Estimates, from a fitted model

Columns: ML-estimated total thermal conductivity [W/(m K)]; ML-estimated Debye temperature [K]; ML-estimated compression modulus [GPa]; ML-estimated volume per atom [Å³]; ML-estimated formation enthalpy [eV per atom]
Mg0.99Cd0.01SO4 is 4.29, 593, 66, 11.2, -2.22
Ga4CaSe7 is 0.90, 225, 40.0, 25, -1.02
Al0.1In0.9Cu0.75Ag0.2Te2 is 1.60, 189, 42.0, 30, -0.34
Ba4GdFe3O10 (space group Cm) is 1.92, 347, 103, 15.8, -2.65
RuSb3 is 4.72, 269, 103, 24, -0.23
MnCl is 2.65, 231, 25.6, 21, -1.04
InAs0.66Sb0.34 is 8.2, 230, 55, 30, -0.23
La0.1Nd2.9Ga5O12 is 5.4, 496, 163, 12.4, -2.87